Crystal & Space group & System & Functional & Remark & Result \\
\hline
rhombohedral K$_9$Ti$_6$In$_{13}$Ge$_3$Sb$_6$As$_{10}$ & R$\bar{3}$m & calculated at 300 K & ML-r²SCAN+rVV10 & - & median free path (heat carriers) 33.2 nm \\
tetragonal BaSn$_2$AsP & I4/mmm & - & ML-DFT-r2SCAN & - & Debye temperature 223 K \\
cubic Ti$_7$Nb$_2$N$_9$ & Fm$\bar{3}$m & - & ML-DFT-r2SCAN & - & interband ε2 (1.5 eV) 5.29 \\
tetragonal ZnCN$_2$(110)/monoclinic Al$_2$O$_3$(100) stack & - & - & ML-r²SCAN+rVV10 & - & shortest distance across 2.05 Å \\
Hf$_3$InC$_2$ MAX phase & - & - & ML-DFT-r2SCAN & - & interband ε2 (1.5 eV) 18.5 \\
orthorhombic Mg$_2$Si$_3$Ge$_3$Se$_{11}$ & Cmmm & C on the Se site (C$_\text{Se}$) & ML-r²SCAN+rVV10 with HSE06 band edges & further charges may be stable & transition level below conduction band (0/-1) 1.32 eV \\
tetragonal Zr$_2$Mg & I4/mmm & - & ML-DFT-r2SCAN & - & Debye temperature of the mean phonon frequency 305 K \\
triclinic YPS$_4$ & P$\bar{1}$ & - & ML-r²SCAN+rVV10 shifted to the HSE06 gap & - & onset of direct absorption at 1 per μm 3.32 eV \\